Machine-learning estimates, not calculations

Crystal; Method; Remark; Work of separation [J/m²]
LaCd (100)/body-centered cubic W (110) interface; ML-estimated r²SCAN+rVV10; -; 2.9
ZnAs2 (100)/cubic ZnS (100) interface; ML-estimated r²SCAN+rVV10; -; 0.7
Tc (0001)/Ta2Ni (110) interface; ML-estimated r²SCAN+rVV10; -; 5.5
Fm-3m HoS(100) on Fm-3m NiSi2(110); ML-estimated r²SCAN+rVV10; -; 1.5
ZnCr2O4 (111)/ScAlN2 (100) [wurtzite (11-20)] interface; ML-estimated r²SCAN+rVV10; -; 2.2
YIr2 (100)/Nb3Te (100) interface; ML-estimated r²SCAN+rVV10; -; 5
YRh2 (110)/Ta3N5 (001) interface; ML-estimated r²SCAN+rVV10; this method failed a lab check: work of separation; 2.6
MoP (0001)/Ti2O (0001) interface; ML-estimated r²SCAN+rVV10; -; 5.4